Provenance: each value below was estimated by a machine-learned model emulating the named method, and none was calculated or measured. Some random noise has been added.

For reference, the ML-predicted HSE06 binding energy Eb for neutral pair from neutral constituents (positive if bound) for the Fe_i–Fe_i center in diamond cubic Si (#227) is 1.2 eV.
When a cluster of two Mg substituted next to a vacancy in silicon (Si) with an extra vanadium atom between lattice sites attached (remark: all defects neutral) is treated with ML-predicted HSE06, the binding energy of the added interstitial is 2.15 eV.
Estimated E_b (> 0 is attractive) for neutral defects for the C_Si–Zn_Si pair in zinc-blende SiGe (ordered alloy phase) (ML-predicted HSE06): about 0.17 eV.
With exchange and correlation described by ML-predicted HSE06, the pair binding energy for neutral pair from neutral constituents (> 0 is attractive) for a B atom occupying a Ge lattice site next to an interstitial Ta atom (B_Ge–Taᵢ) in zinc-blende SiGe (F4̄3m, #216, compositionally ordered alloy) is 1.2 eV.
Turning to the Pt–Ru complex (Pt_Ge–Ru_Si) in zinc-blende SiGe (F-43m, ordered arrangement of the alloy atoms), the ML-predicted HSE06 binding energy Eb (energy released on pairing) for neutral defects amounts to -0.04 eV.
ML-predicted HSE06 predicts the incremental interstitial binding energy for a single Bi3V defect in Si with Mo at an interstitial site attached (remark: all defects neutral) to be 1.20 eV.
What does ML-predicted HSE06 give for the sequential binding energy (energy with which the preformed neutral cluster holds one further neutral interstitial) of Mn at an interstitial site held at a dopant-vacancy complex of composition GeV in diamond cubic Si? about 4.0 eV.
Property: complex binding energy (neutral defects, > 0 is attractive); system: a nearest-neighbor Na(i)–S(i) pair in diamond cubic elemental silicon (Fd-3m); ML-predicted HSE06 value: 1.49 eV.
